Machine-learning estimates, not calculations

estimated HSE06 gives an extra Cu atom between lattice sites adjacent to a vacancy on the C sublattice in 4H-SiC a binding energy (positive if they attract) (between neutral defects) of 2.97 eV.

ML-estimated HSE06 predicts that the 1NN complex of substitutional Mn on the Ga site with a vacancy left by a missing Ga atom in beta-Ga2O3 (space group C2/m) has a complex binding energy with E_F at the host's own trapped hole's level of -0.52 eV.

estimated HSE06 gives Cl on N's site next to Ga on O's site in sinoite (Si2N2O) (remark: shallow levels aren't counted) a ε(+4/+3) measured down from the conduction band edge of 6.31 eV.

surrogate HSE06 predicts that a single S atom replacing O paired with Al substituting for Hf at nearest-neighbour distance in HfSiO4 (space group I41/amd) (remark: shallow levels aren't counted) has a +5/+3 charge-state transition energy above the VBM of 0.22 eV.

estimated HSE06 predicts that the W_Hf-Li_i pair in monoclinic HfO2 (space group P21/c) (remark: shallow levels aren't counted) has a -2/-3 charge-state transition energy above the VBM of 5.55 eV.

ML-HSE06 predicts that one K atom in an interstitial position and Zn substituting for In side by side in bixbyite In2O3 (remark: shallow levels aren't counted) has a (+1/0) level measured from the valence band maximum of 0.45 eV.

ML-HSE06 predicts that the nearest-neighbour pair of one Sn atom in place of a host Zr atom and La occupying one Zr site in monoclinic ZrO2 has a complex binding energy, La_Zr(+1) + Sn_Zr(0) → La_Zr–Sn_Zr(+1) of 0.48 eV.

surrogate r2SCAN gives Fe atom at an interstitial site carrying total charge +1 in cuprite Cu2O a migration barrier of 0.44 eV.

ML-HSE06 predicts that an Al_Mg substitution paired with a copper atom occupying a magnesium site in MgO (space group Fm-3m) has a fixed-charge binding energy (q = +1) of 0.1 eV.

ML-r2SCAN predicts that W_i in the 0 charge state in GaAs (zinc-blende) has a diffusion barrier of 1.35 eV.

ML-HSE06 predicts that interstitial Ga next to interstitial Ga in hexagonal GaN has a binding energy when E_F lies at mid-gap of -1.01 eV.

ML-estimated r2SCAN predicts that Ta hopping via vacancies in Si (space group Fd-3m) (diamond-cubic, on Si's site, paired with a vacancy of Si, charge -2) has a diffusion barrier of 1.95 eV.